ML-PBEsol+U gives CaCrBi2Te7 [Cc] (remark: without LO-TO splitting) a top zone-centre optical mode of 210 cm-1.
ML-r2SCAN+U gives Sn3MoO6 [P-1] an estimated band gap of 1.09 eV.
ML-r2SCAN meta-GGA predicts that the (150) FeNi$_{2}$Rh surface [Cmcm] has a vacuum work function of 4.67 eV.
ML-HSE06 + spin-orbit coupling predicts that ZnTe/Hg$_{0.0625}$Cd$_{0.75}$Mg$_{0.1875}$Se, coherently strained to (001)-oriented AlSb (remark: this method failed a lab check) has a conduction-band edge of Hg$_{0.0625}$Cd$_{0.75}$Mg$_{0.1875}$Se above that of ZnTe of -1.22 eV.
ML-PBEsol + spin-orbit coupling gives RuGe [Cmmm] a bulk resistivity at room temperature of 21.6 uOhm cm.
ML-r2SCAN+rVV10 with HSE06 band edges predicts that tetragonal NbAs(103) on top of cubic GaP(100) (remark: this method failed a lab check) has an E$_{c}$ − E$_{F}$ at the interface of 1.50 eV.
ML-r2SCAN+rVV10 with HSE06 band edges gives W(110) on CaMoO4(001) (scheelite structure) an E$_{c}$ − E$_{F}$ at the interface of 0.67 eV.
an ML model of a dielectric-dependent hybrid + spin-orbit coupling predicts that β-Al$_{0.25}$In$_{0.5}$Ga$_{1.25}$O$_{3}$/β-Al$_{1.5}$In$_{0.25}$Ga$_{0.25}$O$_{3}$, coherently strained to (010)-oriented β-Ga$_{2}$O$_{3}$ (remark: this method failed a lab check) has a valence-band edge of β-Al$_{0.25}$In$_{0.5}$Ga$_{1.25}$O$_{3}$ above that of β-Al$_{1.5}$In$_{0.25}$Ga$_{0.25}$O$_{3}$ of 0.33 eV.